Surrogate-model predictions

| Compound | Functional | Remark | Work of separation [J/m²] |
|---|---|---|---|
| NbAu₂(112̄0) (P6/mmm)/SrCaSn(001) (Pnma) interface | estimated r2SCAN+rVV10 | this method failed a lab check: work of separation | 1.99 |
| Fm-3m YH2(111) on Im-3m K(111) | estimated r2SCAN+rVV10 | - | 0.4 |
| niobium arsenide (101) (I4₁md)/cesium germanium iodide (112̄0) (R3m) interface | estimated r2SCAN+rVV10 | this method failed a lab check: work of separation | 0.64 |
| zirconium dodecaboride (111) (Fm3̄m)/zirconium diboride (101̄1) (P6/mmm) interface | estimated r2SCAN+rVV10 | - | 4.41 |
| CuAu(101) deposited on lanthanum indate (001) (orthorhombic perovskite type) | estimated r2SCAN+rVV10 | this method failed a lab check: a work of adhesion's change between two substrates | 1.12 |
| Pd₄Se(100) (P4̄2₁c)/cobalt digermanide (201) (Cmce) interface | estimated r2SCAN+rVV10 | - | 3.29 |
| I41md TaAs(001) on Fm-3m KI(100) | estimated r2SCAN+rVV10 | this method failed a lab check: work of separation | 0.04 |
| copper indium oxide (011̄2) (R3̄m)/silver indium selenide (110) (I4̄2d) interface | estimated r2SCAN+rVV10 | - | 0.94 |
| Pm-3m Ni3Si(100) on F-43m BN(100) | estimated r2SCAN+rVV10 | this method failed a lab check: work of separation | 3.94 |
| titanium(0001) (P6₃/mmc)/gold(I) iodide (001) (P4₂/ncm) interface | estimated r2SCAN+rVV10 | this method failed a lab check: work of separation | 1.47 |
| iron(II,III) oxide (110) (Fd3̄m)/lanthanum tristannide (110) (Pm3̄m) interface | estimated r2SCAN+rVV10 | - | 1.44 |
| Hf₅Si₃(0001) (P6₃/mcm)/Pt₃Ge₂(101) (Pnma) interface | estimated r2SCAN+rVV10 | - | 4.18 |
| gadolinium antimonide (100) (Fm3̄m)/copper(111) (Fm3̄m) interface | estimated r2SCAN+rVV10 | - | 1.88 |
| silicon ditelluride (0001) (P3̄m1)/SrGa₂Te₄(110) (Cccm) interface | estimated r2SCAN+rVV10 | this method failed a lab check: work of separation | 0.39 |
| lanthanum monotelluride (100) (Fm3̄m)/Nb₃Pt(100) (Pm3̄n) interface | estimated r2SCAN+rVV10 | - | 2.07 |
| palladium(111) (Fm3̄m)/LaOS(111) (Cmce) interface | estimated r2SCAN+rVV10 | this method failed a lab check: work of separation | 1.4 |
| nickel disilicide (110) (Fm3̄m)/iron(110) (Im3̄m) interface | estimated r2SCAN+rVV10 | - | 4.13 |
| zinc selenide (100) (F4̄3m)/strontium stannate (101) (Pnma) interface | estimated r2SCAN+rVV10 | - | 1.13 |
| Fd-3m SrPd2(100) on I4/mmm Sr4As2O(001) | estimated r2SCAN+rVV10 | this method failed a lab check: work of separation | 1.36 |
| cobalt aluminide (110) deposited on vanadium carbide (001) (rock salt type) | estimated r2SCAN+rVV10 | this method has passed no lab check, and failed one on pairs that react | 2.79 |
| P63/mcm Sc5Ge3(10-10) on Cmcm YSi(111) | estimated r2SCAN+rVV10 | - | 2.41 |
| molybdenum disulfide (0001) (R3m)/Cu₂CdSiTe₄(103) (I4̄2m) interface | estimated r2SCAN+rVV10 | - | 0.27 |
| V₃B₂(100) (P4/mbm)/AlGa₃N₄(010) (Cm) [wurtzite (11-20)] interface | estimated r2SCAN+rVV10 | this method failed a lab check: work of separation | 3.13 |
| VTc(100) (Pm3̄m)/zirconium disilicide (010) (Cmcm) interface | estimated r2SCAN+rVV10 | - | 4.96 |
| zirconium tritelluride (101̄) (P2₁/m)/lanthanum gallate (100) (Pnma) interface | estimated r2SCAN+rVV10 | this method failed a lab check: work of separation | 0.95 |
| rubidium sulfide (110) (Fm3̄m)/Bi₂GeTe₄(0001) (R3̄m) interface | estimated r2SCAN+rVV10 | - | 0.33 |
| titanium(0001) (P6₃/mmc)/titanium aluminum carbide 312 (0001) (P6₃/mmc) interface | estimated r2SCAN+rVV10 | - | 4.38 |
| zirconium trialuminide (001) (I4/mmm)/Ta₂AlC(0001) (P6₃/mmc) interface | estimated r2SCAN+rVV10 | - | 4.32 |
| pentatitanium trisilicide (0001) (P6₃/mcm)/vanadium pentoxide (001) (P2₁/m) interface | estimated r2SCAN+rVV10 | this method failed a lab check: work of separation | 4.4 |
| Co₂FeAl(111) (Fm3̄m)/indium monosulfide (010) (Pnnm) interface | estimated r2SCAN+rVV10 | this method failed a lab check: work of separation | 2.7 |
| thulium(0001) (P6₃/mmc)/beryllium(0001) (P6₃/mmc) interface | estimated r2SCAN+rVV10 | - | 3.23 |
| CuAl(101̄) (C2/m)/zinc(0001) (P6₃/mmc) interface | estimated r2SCAN+rVV10 | - | 1.82 |